Machine-learning estimates for known or invented materials

According to ML-r2SCAN+rVV10, cubic Pd₃Sn (111) on a cubic Na₂Se (111) substrate, coincidence cell 2 (remark: this method failed a lab check) has a work of separation of 0.6 J/m².
At the ML-r2SCAN+rVV10 with HSE06 band edges level, the monoclinic HfSe₃ (001)/orthorhombic PbZrO₃ (001) interface shows a valence offset (film less substrate) of -0.1 eV.
According to ML-r2SCAN with HSE06 band edges, interstitial Ag in AlF3 (R-3c) (remark: further charges may be stable) has a transition level above valence band (+1/0) of 8.0 eV.
At the ML-r2SCAN meta-GGA level, the (011̄2) face of lanthanum(III) oxide (R3̄c) (from the bulk band edges) shows an ionization potential of 4.4 eV.
According to ML-r2SCAN with HSE06 band edges, the InAlAs₂ (110)/RhSb interface (remark: this method failed a lab check) has an electron barrier of 0.6 eV.
At the ML-r2SCAN+rVV10 level, glassy In₂O₃-Ga₂O₃-ZnO (40.6 mol% Ga₂O₃ and 11.3 mol% ZnO, balance In₂O₃) (remark: a learned potential made the glass) shows a formation energy of -1.9 eV/atom.
According to ML-DFT (PBEsol), Mn₂TiAs₄ (C2/m) has a resistivity at 300 K of 68 μΩ cm.
At the ML-HSE06 hybrid DFT level, AlSeO₄F (C2/c) shows an electronic permittivity of 2.6.
According to ML-r2SCAN+rVV10 with HSE06 band edges, Fm-3m TiN(100) on P-3m1 MgI2(0001) (remark: this method failed a lab check) has an electron barrier of 0.2 eV.
According to ML-r2SCAN+rVV10, bilayer ScPS4 (remark: this method failed a lab check) has a work of separation of 0.23 J/m².
According to ML-r2SCAN+rVV10, amorphous TaHfSrOxNy (Ta:Hf:Sr = 81:14:5, O:N = 75:25) (remark: a learned potential made the glass) has a formation energy of -2.7 eV/atom.
According to ML-r2SCAN meta-GGA, a dilute Sr solute in Nb (Im-3m) has a heat of solution from its element of 3.4 eV.
At the ML-r2SCAN meta-GGA level, the (110) surface of Sr2ZrO4 (Pbam) (from the bulk band edges) shows an ionization potential of 3.8 eV.
According to ML-r2SCAN meta-GGA, the SiGe (100)/Nb₃In interface has an interface energy of 0.3 J/m².
At the ML-r2SCAN meta-GGA level, the Re_Ti–Ti_Re double antisite in IrRe₂Co₂₄Ti₉ (P1̄) (charge: 0) shows an energy to exchange two nearby atoms of 0.1 eV.
According to ML-HSE06+SOC, the AlSb₀.₈₇₅As₀.₁₂₅–Hg₀.₁₂₅Cd₀.₈₇₅S₀.₀₆₂₅Se₀.₈₇₅Te₀.₀₆₂₅ heterointerface (substrate: InP(001)) (remark: this method failed a lab check) has a hole barrier from the first layer into the second of 1.0 eV.
At the ML-r2SCAN meta-GGA level, the (110) face of Cu₃Na₃P₂Se₆ (I4̄3m) shows an ionization potential of 4.5 eV.
At the ML-r2SCAN+rVV10 on a learned potential's paths level, vacancy-mediated S self-diffusion in NbAg₃S₄ (Fm3̄m) (ion charge: -2, path: the easiest) shows a migration barrier of 0.9 eV.
According to ML-HSE06 hybrid DFT, RuBaTeO₆ (P312) has an estimated band gap of 2.1 eV.
At the ML-r2SCAN meta-GGA level, Fe₁₄AsPtN₄ (C2) shows an estimated band gap of 0.0 eV.
According to ML-r2SCAN+rVV10 with HSE06 band edges, a CoSi₂ (111) contact to 1L HfS₂ (remark: this method failed a lab check) has an electron barrier of 0.4 eV.
At the ML-r2SCAN+rVV10 with HSE06 band edges level, the orthorhombic Sb₂Se₃ (101)/cubic LiI (100) interface shows a valence offset (film less substrate) of 0.3 eV.
At the ML-r2SCAN+rVV10 with HSE06 band edges level, the tetragonal Ba₂ZnN₂ (101)/tetragonal ZnSiAs₂ (110) interface shows a valence offset (film less substrate) of 0.6 eV.
According to an ML model of a dielectric-dependent hybrid+SOC, the β-In₀.₅Al₀.₅GaO₃–β-LaInO₃ heterointerface (substrate: β-Al₀.₂₅Ga₁.₇₅O₃(010)) (remark: this method failed a lab check) has an electron barrier from the first layer into the second of 0.5 eV.